ML estimates.

Formula  Space group  System  Method  Remark  Result
Ba8PdN2  C2/m  -  ML-r2SCAN meta-GGA  -  ωp 1.32 eV
A15 W(100) on top of cubic Mg₂Ge(110)  -  -  ML-r2SCAN+rVV10 with HSE06 band edges  this method failed a lab check  electron injection barrier 0.15 eV
NbHf₅Ba₅NaO₁₈  Pmmm, orthorhombic  -  ML-r2SCAN meta-GGA  -  rigidity modulus 108 GPa
TiCr₂Ag₂S₆  P3̄1m, trigonal  neutral Ti vacancy (V_Ti), Ti-rich growth conditions  ML-r2SCAN meta-GGA  -  defect formation enthalpy ΔHf 6.38 eV
PdCaF₆  P3̄1c, trigonal  Ca interstitial (Caᵢ), growth conditions giving the lowest defect formation energy  ML-r2SCAN with HSE06 band edges  further charges may be stable  midgap formation energy 1.65 eV
monolayer WSSe (Se side down) on HfN(100)  -  -  ML-r2SCAN+rVV10 with HSE06 band edges  this method failed a lab check  electron injection barrier 0.36 eV
Nb(110) on ThO2(110) (fluorite structure)  -  -  ML-r2SCAN+rVV10 with HSE06 band edges  -  electron injection barrier 1.92 eV
Ni₅Mg₄Sb₄(011) slab  P1̄, triclinic  -  ML-r2SCAN meta-GGA  -  γ_surf 0.92 J m-2
amorphous Ge21Sb19Ga4Te56  -  -  ML-r2SCAN+D3  a learned potential made the glass  formation energy E_f 0.00 eV atom⁻¹
a-Y₂O₃-SiO₂ (molar ratio 80.2:19.8)  -  -  ML-r2SCAN meta-GGA  a learned potential made the glass  static dielectric constant 17.1
amorphous Sb95Ti5 oxynitride with 28% N  -  -  ML-HSE06 hybrid DFT  a learned potential made the glass  predicted band gap (tail states included) 2.60 eV
Ca3Y3P2  Cmc21  (010) surface  ML-r2SCAN meta-GGA  -  work function 2.80 eV
Co₄TaCa₈Sb₃O₂₄  Cmc2₁, orthorhombic  O vacancy migration, ion charge: -2, path: the easiest  ML-HSE06 on a learned potential's paths  -  migration barrier 0.91 eV
C2/m Sr2Ru3O10(10-1) on P-3m1 Ho2O2Se(01-11)  -  -  ML-r2SCAN+rVV10 with HSE06 band edges  this method failed a lab check; 4f levels left out  electron injection barrier 2.73 eV
magnesium metastannate(0001) slab  R3̄, rhombohedral  -  ML-r2SCAN meta-GGA  -  ionization energy 6.25 eV
RhRuSi(210) slab  Pnma, orthorhombic  -  ML-r2SCAN meta-GGA  -  work function 4.87 eV
CaZnCuPdO6  P1  -  ML-r2SCAN+U+rVV10  -  ΔHf -1.26 eV atom⁻¹
InₓGa₁₋ₓAs (x = 0.375)/AlAs₁₋ₓPₓ (x = 0.1875) heterojunction grown on In₀.₄₃₇₅Ga₀.₅₆₂₅P(001)  -  -  ML-HSE06 + spin-orbit coupling  this method failed a lab check  ΔEv (In₀.₃₇₅Ga₀.₆₂₅As relative to AlAs₀.₈₁₂₅P₀.₁₈₇₅) 0.82 eV
amorphous Sb75Ta17Sc8 oxide  -  -  an ML model of a learned potential  -  ρ 4.85 g/cm3
Mg₃Rh₂Si  Fd3̄m, cubic  neutral Rh vacancy (V_Rh), Rh-rich growth conditions  ML-r2SCAN meta-GGA  -  defect formation enthalpy ΔHf 2.12 eV
cubic ScSb(100) on top of hexagonal CaP(101̄0)  -  -  ML-r2SCAN+rVV10 with HSE06 band edges  this method failed a lab check  electron injection barrier 0.50 eV
CuSb₂Ir₆  Cccm, orthorhombic  -  ML-r2SCAN meta-GGA  -  ωp 3.33 eV
molybdenum ditelluride  R3m, rhombohedral  neutral Te vacancy (V_Te), Te-rich growth conditions  ML-r2SCAN+rVV10  -  defect formation enthalpy ΔHf 2.82 eV
BiOs–a-HfO₂ interface, interfacial oxygen 4.5 nm⁻²  -  -  ML-r2SCAN meta-GGA  a learned potential made the glass  work of separation W_sep without relaxation 1.56 J m-2
rhombohedral RbNdO₂(0001) grown on rhombohedral Th₃N₄(0001)  -  -  ML-r2SCAN+rVV10  this method failed a lab check  work of separation (WoS) 0.22 J m-2
SrNi₂P₂O₈  P1̄, triclinic  -  ML-HSE06 hybrid DFT  -  ε∞ 2.96
AlAs0.8125P0.1875/In0.3125Ga0.6875As on AlAs(001)  -  -  ML-HSE06 + spin-orbit coupling  this method failed a lab check  ΔEc (In₀.₃₁₂₅Ga₀.₆₈₇₅As relative to AlAs₀.₈₁₂₅P₀.₁₈₇₅) -0.33 eV
PbO  P4/nmm  interstitial O  ML-HSE06 hybrid DFT  further charges may be stable  (+1/0) level relative to the valence band maximum 0.25 eV
InₓAl₁₋ₓAs (x = 0.8125)/InₓAl₁₋ₓAs (x = 0.875) heterojunction grown on InP(001)  -  -  ML-HSE06 + spin-orbit coupling  this method failed a lab check  ΔEv (In₀.₈₁₂₅Al₀.₁₈₇₅As relative to In₀.₈₇₅Al₀.₁₂₅As) -0.05 eV
Fe(110) in contact with Si₃N₄(0001) (α-silicon nitride structure)  -  -  ML-r2SCAN+rVV10 with HSE06 band edges  -  electron injection barrier 3.73 eV
CuThHf(110) slab  P4/nmm, tetragonal  -  ML-r2SCAN meta-GGA  -  work function 3.49 eV
Fm-3m Cu(100) on Fddd BaAu2P4(001)  -  -  ML-r2SCAN+rVV10 with HSE06 band edges  this method failed a lab check  electron injection barrier 0.37 eV